Estimates, from a fitted model

For each compound: ML-estimated highest phonon frequency [cm⁻¹]; ML-estimated thermal conductivity [W/(cm K)]; ML-estimated Debye temperature [K]
Cd3H4I6NCl, 1534 0.0055 126
CsNi0.7Cu0.3F3, 558 0.0140 243
hexagonal Mn5As3BrO12 (P6_3/m, no. 176), 866 0.0260 393
CsSc2Br7, 289 0.0066 137
Mg0.94Mn0.06S, 306 0.0451 513
Na2PdI4, 222 0.0086 123
MnGa2H16O4S4N4, 2681 0.0180 342
Zn0.99Fe0.01Se, 216 0.115 275
BaSr2As2, 156 0.0195 204
ClCs0.44K0.56, 150 0.0150 179
GaAs0.48P0.52, 365 0.217 387
rhombohedral CsNF6 (R-3, no. 148), 1184 0.0087 144
AlAs0.87P0.13, 418 0.253 401
LaMg2H7, 1544 0.0361 535
K2PdI6, 200 0.0069 110
PGeS, 464 0.057 251
Cs0.95Rb0.05F, 156 0.0072 172
CrInSe3, 279 0.0177 213
GeLiNO, 859 0.145 591
Ba0.8Mg0.2O, 455 0.0135 305
YbTiAgS4, 384 0.0095 245
NbTlGe3O9, 987 0.0186 355
Sr3CdC5N8, 2063 0.0225 316
Sc2SiSe, 347 0.189 426
K0.75Na0.25F, 250 0.0400 355
Hf0.21Zr0.79SiO4, 1019 0.096 682
Eu3Co5O12, 703 0.057 441
cubic Mn0.6Ni0.4TeTi (F-43m, no. 216), 276 0.0412 317
TaCoTe4, 236 0.0280 176
BaPr2NiS5 (I4/mcm), 375 0.0106 272
Ce0.2Y0.8Sn3 (Pm-3m), 160 0.198 197
Al2Ge3H4Ag2O12, 2006 0.0170 390